(103)-oriented Cd2TiO4 surface in P4_322, from the bulk band edges
functional: ML-DFT-HSE06
ionization energy: 6.83 eV

(111)-oriented ScAl3O6 surface in Ia-3, from the bulk band edges
functional: ML-DFT-r2SCAN
ionization energy: 7.26 eV

(001)-oriented AgCd2GaO4 surface in I-42m, from the bulk band edges
functional: ML-DFT-r2SCAN
ionization energy: 5.16 eV

Fr2VO(P2O7) in P2_1/c, (20-1) face, from the bulk band edges
functional: ML-DFT-HSE06
ionization energy: 6.42 eV